ML-r2SCAN+rVV10 gives NiAl(110) on TiO2(110) (brookite structure) (remark: this method failed a lab check) a metal–substrate work of adhesion Wa (not exceeding 2σ_metal) of 1.0 J m-2. ML-r2SCAN+rVV10 gives the NiAl(110)/Si₂N₂O(110) (sinoite type) interface (remark: this method failed a lab check) a metal–substrate work of adhesion Wa (not exceeding 2σ_metal) of 1.7 J m-2. ML-r2SCAN+rVV10 gives the Cd(0001)/CaO(001) (rock salt type) interface (remark: this method failed a lab check) a metal–substrate work of adhesion Wa (not exceeding 2σ_metal) of 0.6 J m-2. ML-r2SCAN+rVV10 gives the Mg(0001)/Si₂N₂O(110) (sinoite type) interface (remark: this method failed a lab check) a metal–substrate work of adhesion Wa (not exceeding 2σ_metal) of 1.3 J m-2. ML-r2SCAN+rVV10 predicts that Tl(0001) on In2O3(11−20) (corundum structure) (remark: this method failed a lab check) has a metal–substrate work of adhesion Wa (not exceeding 2σ_metal) of 0.9 J m-2. ML-r2SCAN+rVV10 gives the CuZn(110)/MgF₂(100) (rutile type) interface (remark: this method failed a lab check) a metal–substrate work of adhesion Wa (not exceeding 2σ_metal) of 0.29 J m-2. ML-r2SCAN+rVV10 gives the Nb(110)/V-terminated V₃Si(001) (A15 type) interface (remark: this method failed a lab check) a metal–substrate work of adhesion Wa (not exceeding 2σ_metal) of 4.5 J m-2. ML-r2SCAN+rVV10 predicts that the Ni(001)/WO₃(001) (monoclinic tungsten trioxide type) interface (remark: this method failed a lab check) has a metal–substrate work of adhesion Wa (not exceeding 2σ_metal) of 1.2 J m-2. ML-r2SCAN+rVV10 gives the Ga(010)/Mo₅Si₃(101) (W5Si3 type) interface (remark: this method failed a lab check) a metal–substrate work of adhesion Wa (not exceeding 2σ_metal) of 2.7 J m-2. ML-r2SCAN+rVV10 predicts that the Ni(111)/Sc₂Si₂O₇(111) (thortveitite type) interface (remark: this method failed a lab check) has a metal–substrate work of adhesion Wa (not exceeding 2σ_metal) of 1.1 J m-2. ML-r2SCAN+rVV10 predicts that the W(110)/CaO(001) (rock salt type) interface (remark: this method failed a lab check) has a metal–substrate work of adhesion Wa (not exceeding 2σ_metal) of 1.1 J m-2. ML-r2SCAN+rVV10 gives the La(111)/B-terminated ScB₂(11−21) (aluminium diboride type) interface (remark: this method failed a lab check) a metal–substrate work of adhesion Wa (not exceeding 2σ_metal) of 1.7 J m-2. ML-r2SCAN+rVV10 predicts that the Tl(0001)/Sc₂O₃(110) (bixbyite type) interface (remark: this method failed a lab check) has a metal–substrate work of adhesion Wa (not exceeding 2σ_metal) of 0.6 J m-2. ML-r2SCAN+rVV10 gives Cr(110) on ReO3(110) (rhenium trioxide structure) (remark: this method failed a lab check) a metal–substrate work of adhesion Wa (not exceeding 2σ_metal) of 2.8 J m-2. ML-r2SCAN+rVV10 predicts that AgMg(110) on MgAl2O4(001) (spinel structure) (remark: this method failed a lab check) has a metal–substrate work of adhesion Wa (not exceeding 2σ_metal) of 0.7 J m-2. ML-r2SCAN+rVV10 predicts that the Pd(111)/Li₃PO₄(110) (lithiophosphate type) interface (remark: this method failed a lab check) has a metal–substrate work of adhesion Wa (not exceeding 2σ_metal) of 0.6 J m-2. ML-r2SCAN+rVV10 gives Mo(110) on KMgF3(110) (cubic perovskite structure) (remark: this method failed a lab check) a metal–substrate work of adhesion Wa (not exceeding 2σ_metal) of 0.8 J m-2. ML-r2SCAN+rVV10 predicts that the Pd(111)/V₂C(111) (ζ-Fe2N type) interface (remark: this method failed a lab check) has a metal–substrate work of adhesion Wa (not exceeding 2σ_metal) of 3.8 J m-2. ML-r2SCAN+rVV10 predicts that the Ba(110)/B-terminated ZrB₂(0001) (aluminium diboride type) interface (remark: this method failed a lab check) has a metal–substrate work of adhesion Wa (not exceeding 2σ_metal) of 0.8 J m-2. ML-r2SCAN+rVV10 gives the Cu(001)/MoSi-terminated Mo₅Si₃(110) (W5Si3 type) interface (remark: this method failed a lab check) a metal–substrate work of adhesion Wa (not exceeding 2σ_metal) of 3.6 J m-2. ML-r2SCAN+rVV10 gives Cu3Au(111) on NbN(001) (rock salt structure) (remark: this method failed a lab check) a metal–substrate work of adhesion Wa (not exceeding 2σ_metal) of 2.0 J m-2. ML-r2SCAN+rVV10 gives Fe(110) on TiSi2(010) (C54 structure) (remark: this method failed a lab check) a metal–substrate work of adhesion Wa (not exceeding 2σ_metal) of 3.9 J m-2. ML-r2SCAN+rVV10 predicts that TiN(001) on YVO4(110) (zircon structure) (remark: this method failed a lab check) has a metal–substrate work of adhesion Wa (not exceeding 2σ_metal) of 1.0 J m-2. ML-r2SCAN+rVV10 predicts that the AgMg(110)/CaF₂(110) (fluorite type) interface (remark: this method failed a lab check) has a metal–substrate work of adhesion Wa (not exceeding 2σ_metal) of 0.6 J m-2. ML-r2SCAN+rVV10 predicts that the Fe(110)/VSi₂(11−21) (C40 type) interface (remark: this method failed a lab check) has a metal–substrate work of adhesion Wa (not exceeding 2σ_metal) of 4.1 J m-2. ML-r2SCAN+rVV10 gives the Ag(111)/AlN(11−20) (wurtzite type) interface (remark: this method failed a lab check) a metal–substrate work of adhesion Wa (not exceeding 2σ_metal) of 1.2 J m-2. ML-r2SCAN+rVV10 gives the Y(0001)/TaSi₂(11−21) (C40 type) interface (remark: this method failed a lab check) a metal–substrate work of adhesion Wa (not exceeding 2σ_metal) of 2.4 J m-2. ML-r2SCAN+rVV10 gives Ti(0001) on RuO2(110) (rutile structure) (remark: this method failed a lab check) a metal–substrate work of adhesion Wa (not exceeding 2σ_metal) of 4.6 J m-2. ML-r2SCAN+rVV10 predicts that the Cu(111)/LaGaO₃(010) (orthorhombic perovskite type) interface (remark: this method failed a lab check) has a metal–substrate work of adhesion Wa (not exceeding 2σ_metal) of 1.9 J m-2. ML-r2SCAN+rVV10 predicts that the CuAu(101)/ReB₂(11−20) (rhenium diboride type) interface (remark: this method failed a lab check) has a metal–substrate work of adhesion Wa (not exceeding 2σ_metal) of 2.8 J m-2. ML-r2SCAN+rVV10 gives Rh(111) on TiSi-ended Ti5Si3(0001) (Mn5Si3 structure) (remark: this method failed a lab check) a metal–substrate work of adhesion Wa (not exceeding 2σ_metal) of 5 J m-2. ML-r2SCAN+rVV10 predicts that the In(101)/Re-terminated ReB₂(0001) (rhenium diboride type) interface (remark: this method failed a lab check) has a metal–substrate work of adhesion Wa (not exceeding 2σ_metal) of 1.0 J m-2.